Predictions of a model fitted to DFT for real and hypothetical materials

When the (101̄7) facet of Nd₂SBr₂ (space group R3̄m, no. 166) is calculated with ML-r²SCAN, the work function is 3.09 eV.
When Hf2Sc2TiN4 (space group Immm) is calculated with ML-GGA-PBEsol, the bulk modulus is 211 GPa.
When K₂BaTiSi₂S₉ (space group Pmn2₁, no. 31) is calculated with ML-r²SCAN, the electronic permittivity is 4.53.
We ran ML-r2SCAN+rVV10 with HSE06 band edges on CrB(010)/Y₂GeO₅(201̄) (remark: this method failed a lab check) and found that its electron barrier is 1.66 eV.
We ran ML-HSE06 + spin-orbit coupling on a Ga₀.₄₃₇₅Al₀.₅₆₂₅N/GaAs heterostructure (substrate: GaN(0001)) (remark: this method failed a lab check) and found that its hole barrier from the first layer into the second is -1.26 eV.
When an InSb₀.₀₆₂₅As₀.₉₃₇₅/In₀.₁₈₇₅Al₀.₈₁₂₅As₀.₆₂₅Sb₀.₃₇₅ heterostructure (substrate: GaAs₀.₂₅Sb₀.₇₅(001)) is calculated with ML-HSE06 + spin-orbit coupling (remark: this method failed a lab check), the electron barrier from the first layer into the second is 1.17 eV.
We ran ML-r²SCAN on Cr₄Rh₂Ir₃ (space group C2/m, no. 12) and found that its shear modulus is 127 GPa.
We ran ML-r2SCAN+rVV10 on amorphous Zr18Sb8Se51Te23 (remark: a learned potential made the glass) and found that its formation energy is -0.55 eV/atom.